Values estimated by a neural network for materials that may not exist.

With an ML model of the study of adsorption in HSE06 (starting from r2SCAN's structures), we obtain for Ca4La2Cu2Si9Sn(10-12) (P-31c) an E_ads(O) from HSE06 of -1.77 eV.